Calculated results with some random noise added

crystal  symmetry  system  functional  remark  result
wurtzite GaN  -  nearest-neighbor pair of a F_i interstitial and Sc substituting for Ga  approximate HSE06  Sc_Ga–F_i can rearrange into a lower defect; F_i can rearrange into a lower defect  binding energy for all-neutral constituents 0.26 eV
zinc-blende GaAs  -  Ga in place of one As atom next to a Sn_Ga substitution  approximate HSE06  Ga_As–Sn_Ga(+1) can rearrange into a lower defect  reaction energy gain for Ga_As(0) + Sn_Ga(+1) → Ga_As–Sn_Ga(+1) 0.41 eV
polar orthorhombic HfO2  -  single Zr atom replacing Hf adjacent to the Sr-on-Hf substitution  approximate HSE06  -  binding energy (positive if they attract) (between neutral defects) 0.54 eV
4H-SiC  P63mc  C on Si's site next to Mg on Si's site  approximate HSE06  -  fixed-charge binding energy for C_Si(0) + Mg_Si(-1) → C_Si–Mg_Si(-1) 0.48 eV
α-Al2O3  -  complex of substitutional Ca on the Al sublattice and Ge in place of one Al atom  approximate HSE06  -  association energy for Ca_Al(+1) + Ge_Al(+1) → Ca_Al–Ge_Al(+2) 0.31 eV
diamond cubic Si  Fd-3m  substitutional Ga on the Si site and an extra Cr atom between lattice sites side by side  approximate HSE06  -  neutral-state association energy 1.82 eV